Values estimated by a neural network for materials that may not exist

Crystal & Space group & System & Theory & Remark & Result \\
\hline
GaSr2AgO4 & I-42m & - & ML-r2SCAN & without LO-TO splitting & highest phonon wavenumber at q = 0 (without LO–TO splitting) 644 cm^-1 \\
Ga4InLiSe8 & C2 & - & ML-r2SCAN & without LO-TO splitting & highest phonon wavenumber at q = 0 (without LO–TO splitting) 323 cm^-1 \\
P-3m1 SrMg2N2(0001) on R-3c AlF3(0001) & - & - & ML-r2SCAN+rVV10 with HSE06 band edges & - & VBO (SrMg2N2 relative to AlF3) 6.87 eV \\
PbNi5Pd2 & Cmcm & - & ML-r2SCAN & - & predicted E_gap 0.00 eV \\
NbSc/amorphous SiO2 & - & - & ML-r2SCAN & a learned potential made the glass & unrelaxed work of separation 3.53 J m⁻² \\
NbTa3Na4O12 & R3 & Na antisite on the Nb site & ML-r2SCAN with HSE06 band edges & further charges may be stable & transition level ε(1+/0) measured from the VBM 1.45 eV \\
Nd4CuTe5O15Cl3 & C2 & missing Nd atom & ML-r2SCAN with HSE06 band edges & further charges may be stable; 4f levels left out & transition level ε(0/1-) measured from the VBM 0.74 eV \\
Ga2CaSi2 & P1 & - & ML-r2SCAN & without LO-TO splitting & highest phonon wavenumber at q = 0 (without LO–TO splitting) 365 cm^-1 \\
Sc3CeCa2Te8 & P-62c & - & ML-HSE06 & - & optical dielectric constant 7.99 \\
NiZr2Si3 & Fmmm & - & ML-r2SCAN & - & K_0 158 GPa \\
Sr2Bi2O5 & P21/m & Zn on O's site & ML-HSE06 & further charges may be stable & transition level ε(1+/0) measured from the VBM 2.27 eV \\
CuLi2PS4 & P1 & missing S atom, growth conditions most conducive to defect formation & ML-r2SCAN with HSE06 band edges & further charges may be stable & ΔH_f (E_F = E_VBM + E_g/2) 1.37 eV \\
Pd2Si(11−21) covered by K(110) & - & - & ML-r2SCAN+rVV10 & this method failed a lab check & reversible work per unit area to separate the interface into two free surfaces 1.28 J m⁻² \\
β-(AlxGa1−x)2O3 (x = 0.125)/β-(YxGa1−x)2O3 (x = 0.125) heterostructure on a (010) β-Al1.25In0.25Ga0.5O3 substrate & - & - & an ML model of a dielectric-dependent hybrid + spin-orbit coupling & this method failed a lab check & CBO (β-Y0.25Ga1.75O3 relative to β-Al0.25Ga1.75O3) -0.04 eV \\
GaAs/AlxGa1−xP (x = 0.5625) heterostructure on a (001) GaAs substrate & - & - & ML-HSE06 + spin-orbit coupling & this method failed a lab check & CBO (Al0.5625Ga0.4375P relative to GaAs) -0.13 eV \\
AgCu3MgY3Ba2 & Cm & - & ML-r2SCAN & - & E_form -0.10 eV per atom \\
Pd & - & isolated Ga solute atom & ML-r2SCAN & - & solution energy E_sol (elemental solute reference) -2.02 eV \\
Rh7Ni8Cu8FeBa7 (11-22) surface & P-62m & - & ML-PBEsol & - & WF 3.11 eV \\
SnHf3O8 (10-1) surface & P1 & - & ML-r2SCAN & - & ionization energy 6.48 eV \\
Sn in Ag at 700 K & - & - & ML-r2SCAN & - & grain-boundary segregation free energy ΔG_seg -0.14 eV \\
Nb2Fe4P7Se4 & P6/mmm & - & ML-r2SCAN & - & shear elastic modulus 84 GPa \\
Y3GeN (111) surface & Pm-3m & - & ML-r2SCAN+rVV10 & - & WF 3.71 eV \\
Ni3Sb on AlGaAs2(001) & - & - & ML-r2SCAN with HSE06 band edges & this method failed a lab check & φ_Bn 0.94 eV \\
Rb2Se3 & Cmc2_1 & - & ML-r2SCAN & - & shear elastic modulus 8.7 GPa \\
LiBF4 & P3121 & at 300 K & ML-r2SCAN & - & lattice thermal conductivity κ_l in the absence of isotopic disorder 1.24 W/(m·K) \\
CuAlO2(01−12) covered by Au(111) & - & - & ML-r2SCAN+rVV10 with HSE06 band edges & - & φ_Bn 2.04 eV \\
Ba3Al2O6 & I4/mmm & - & ML-r2SCAN, averaged at 300 K, over all directions & - & mean hole effective mass m_h* 1.35 m₀ \\
crystalline SbWN2/amorphous HfO2, with 2 interfacial O atoms per nm² & - & - & ML-r2SCAN & a learned potential made the glass & unrelaxed work of separation 2.35 J m⁻² \\
amorphous titanium niobium silicon oxide (Nb/(Ti+Nb+Si) = 0.23, Si/(Ti+Nb+Si) = 0.1) & - & - & ML-r2SCAN+rVV10 & a learned potential made the glass & energy of formation -3.14 eV per atom \\
SrSn(010)/rhombohedral Ga2O3(0001) Schottky contact & - & - & ML-r2SCAN+rVV10 with HSE06 band edges & this method failed a lab check & φ_Bn 0.35 eV \\
Au2Ni20VB6 (100) surface & P4_2/mmc & - & an ML model of the study of adsorption in HSE06 (starting from r2SCAN's structures) & - & ΔE_O* (HSE06) -0.83 eV \\
SnMgLi2Se4 & Pmn2_1 & - & ML-r2SCAN+rVV10 & - & predicted E_gap 2.15 eV \\